Estimates, from a fitted model

Columns: ML-estimated band gap E_g [electron volts]; ML-estimated volume per atom [Å³]; ML-estimated bulk modulus B [GPa]; ML-estimated Debye temperature [K]
Se2Sr = 1.76 28.1 47.0 232
AgInO6Se2 = 3.68 14.61 48.2 268
Al2Zn0.4Cu2.6Si3O12 = 3.43 10.00 166 672
K3S3Si = 3.76 27.5 21.3 247
Lu3S6Sm = 2.12 22.5 78 267
FeTe1.9997P0.0003 = 0.36 21.3 90 349
Pt0.8Sn0.2O2 = 1.72 11.14 238 417
MoO12Sm6 = 3.02 14.40 142 401
Ag2Na2S4Ti = 2.07 22.0 33.5 231
SrH5N2Cl = 5.25 11.81 27.8 337
Nb3Cu0.96Mg0.04O8 = 1.50 11.31 164 483
Al4GdO12Zn3 = 5.62 9.68 208 663
Lu0.4Ho0.6VO4 = 3.67 13.13 139 411
Er2Pb2S7 = 1.49 23.4 56 226
BaK4O8V2 (Ibam, #72) = 3.82 17.18 40.9 303
P4bm Pr3Si5.98C0.02N11 = 3.91 12.41 153 608
Sr8.007Ge2.043Ti1.1924Bi6.7566Se24 = 0.77 28.0 39.3 192
Ga0.3HgIn1.7Se4 = 1.48 27.6 35.2 176
NaIn0.95Fe0.05O2 = 3.23 12.16 109 453
rubidium tribromide (RbBr3) = 2.44 35.4 8.1 112
GaP0.69Sb0.31 = 1.70 22.6 78 370
F6HgTl4 = 3.29 20.0 29.1 131
AgCd0.08Zn1.92GaSe4 = 1.84 23.6 58 237
NiS3Se = 1.08 19.71 33.7 271
Cl12Se2W = 2.42 27.0 11.5 147
Na4O16Ti3 = 3.39 12.65 47.1 432
Ba0.95Sr0.05F2 = 10.41 19.64 57 284
GePbSe3 = 1.56 27.3 28.5 165
Al0.05Re0.95Ag2Cl6 = 1.84 23.4 25.4 147
ZrSSe0.25O0.75 = 2.48 17.37 118 363
BaO4Sb2 (P42/mbc, #135) = 3.21 19.53 30.3 215
ZrO0.6S1.4 = 2.54 17.97 109 371